Surrogate-model predictions for known or invented materials (not calculations)

When orthorhombic InTc₂BaS₄ (I222) is calculated with ML-r2SCAN+rVV10, the minimum lattice thermal conductivity κ_min is 0.573 W/(m·K).
When orthorhombic iron(II) chromate (FeCrO₄) (C222₁) is calculated with ML-DFT-r2SCAN, the minimum lattice thermal conductivity κ_min is 1.21 W/(m·K).
When Bi3Ca2Sb3O14 (R-3m) is calculated with ML-DFT-r2SCAN, the minimum lattice thermal conductivity κ_min is 1.25 W/(m·K).
We ran ML-DFT-r2SCAN on Sc6Ti2Sn3As10 (C2/m) (remark: probably metallic, and in good metals electrons carry most of the heat) and found that its minimum lattice thermal conductivity κ_min is 0.785 W/(m·K).
When Cr5B2As (I4/mcm) is calculated with ML-DFT-r2SCAN (remark: probably metallic, and in good metals electrons carry most of the heat), the minimum lattice thermal conductivity κ_min is 1.73 W/(m·K).
When tetragonal MnFr₂Cl₄ (I4/mmm) is calculated with ML-r2SCAN+U+rVV10, the minimum lattice thermal conductivity κ_min is 0.326 W/(m·K).
When Mg2Ni3RhSn4 (P-4m2) is calculated with ML-DFT-r2SCAN (remark: probably metallic, and in good metals electrons carry most of the heat), the minimum lattice thermal conductivity κ_min is 0.623 W/(m·K).
We ran ML-DFT-r2SCAN on tetragonal CoSiNiPd₈ (P4/mmm) (remark: probably metallic, and in good metals electrons carry most of the heat) and found that its minimum lattice thermal conductivity κ_min is 0.92 W/(m·K).
We ran ML-r2SCAN+rVV10 on tetragonal Ti₃Sb₂ (I4/mmm) (remark: probably metallic, and in good metals electrons carry most of the heat) and found that its minimum lattice thermal conductivity κ_min is 0.757 W/(m·K).
We ran ML-DFT-r2SCAN on hexagonal Al₆Ag₄Sr (P6̄m2) (remark: probably metallic, and in good metals electrons carry most of the heat) and found that its minimum lattice thermal conductivity κ_min is 0.743 W/(m·K).
We ran ML-DFT-r2SCAN on LaAl5In7 (Imm2) (remark: probably metallic, and in good metals electrons carry most of the heat) and found that its minimum lattice thermal conductivity κ_min is 0.467 W/(m·K).
When orthorhombic In₄YCa (Imm2) is calculated with ML-DFT-r2SCAN (remark: probably metallic, and in good metals electrons carry most of the heat), the minimum lattice thermal conductivity κ_min is 0.482 W/(m·K).
We ran ML-r2SCAN+U on triclinic tetraphosphorus heptoxide (P₄O₇) (P1̄) and found that its minimum lattice thermal conductivity κ_min is 0.84 W/(m·K).
We ran ML-DFT-r2SCAN on hexagonal VCrP (P6̄2m) (remark: probably metallic, and in good metals electrons carry most of the heat) and found that its minimum lattice thermal conductivity κ_min is 1.67 W/(m·K).
We ran ML-DFT-r2SCAN on monoclinic Ga₃La₃C (C2/m) (remark: probably metallic, and in good metals electrons carry most of the heat) and found that its minimum lattice thermal conductivity κ_min is 0.555 W/(m·K).
We ran ML-DFT-r2SCAN on tetragonal Au₃CuY₂ (P4mm) (remark: probably metallic, and in good metals electrons carry most of the heat) and found that its minimum lattice thermal conductivity κ_min is 0.538 W/(m·K).
When orthorhombic BaLiGe₂ (Pnma) is calculated with ML-DFT-r2SCAN (remark: probably metallic, and in good metals electrons carry most of the heat), the minimum lattice thermal conductivity κ_min is 0.563 W/(m·K).
We ran ML-DFT-r2SCAN on tetragonal Zn₈Pd₄La (I4/mmm) (remark: probably metallic, and in good metals electrons carry most of the heat) and found that its minimum lattice thermal conductivity κ_min is 0.709 W/(m·K).
When YScO3 (Imma) is calculated with ML-DFT-r2SCAN, the minimum lattice thermal conductivity κ_min is 1.59 W/(m·K).
When MgTi5Co4 (P4/mmm) is calculated with ML-DFT-r2SCAN (remark: probably metallic, and in good metals electrons carry most of the heat), the minimum lattice thermal conductivity κ_min is 1.24 W/(m·K).
When trigonal Cu₄La₃Ge₄ (P3m1) is calculated with ML-DFT-r2SCAN (remark: probably metallic, and in good metals electrons carry most of the heat), the minimum lattice thermal conductivity κ_min is 0.717 W/(m·K).
When orthorhombic BiCo₂Sc₆ (Immm) is calculated with ML-r2SCAN+rVV10 (remark: probably metallic, and in good metals electrons carry most of the heat), the minimum lattice thermal conductivity κ_min is 0.722 W/(m·K).
We ran ML-DFT-r2SCAN on orthorhombic Pt₂ZrPd₃ (Pmc2₁) (remark: probably metallic, and in good metals electrons carry most of the heat) and found that its minimum lattice thermal conductivity κ_min is 0.787 W/(m·K).
When LiY3Sc2Ge6Pd3 (I-4m2) is calculated with ML-DFT-r2SCAN (remark: probably metallic, and in good metals electrons carry most of the heat), the minimum lattice thermal conductivity κ_min is 0.827 W/(m·K).
When tetragonal PdGaRh₂Ba (I4mm) is calculated with ML-DFT-r2SCAN (remark: probably metallic, and in good metals electrons carry most of the heat), the minimum lattice thermal conductivity κ_min is 0.602 W/(m·K).
When orthorhombic Ba₃As₄P (Pnma) is calculated with ML-r2SCAN+rVV10 (remark: probably metallic, and in good metals electrons carry most of the heat), the minimum lattice thermal conductivity κ_min is 0.412 W/(m·K).
When monoclinic IrRhHf₂ (C2/m) is calculated with ML-DFT-r2SCAN (remark: probably metallic, and in good metals electrons carry most of the heat), the minimum lattice thermal conductivity κ_min is 0.673 W/(m·K).
When monoclinic CsTh₂As₃O₁₂ (C2/c) is calculated with ML-DFT-r2SCAN, the minimum lattice thermal conductivity κ_min is 0.89 W/(m·K).
When InGeBi3 (P-31m) is calculated with ML-r2SCAN+rVV10, the minimum lattice thermal conductivity κ_min is 0.277 W/(m·K).
We ran ML-DFT-r2SCAN on monoclinic Ga₃PtSc₂ (Cm) (remark: probably metallic, and in good metals electrons carry most of the heat) and found that its minimum lattice thermal conductivity κ_min is 0.826 W/(m·K).
When cubic Au₇NiCu (Fm3̄m) is calculated with ML-DFT-r2SCAN (remark: probably metallic, and in good metals electrons carry most of the heat), the minimum lattice thermal conductivity κ_min is 0.489 W/(m·K).
When Pa5Si2 (P6/m) is calculated with ML-DFT-r2SCAN (remark: probably metallic, and in good metals electrons carry most of the heat), the minimum lattice thermal conductivity κ_min is 0.512 W/(m·K).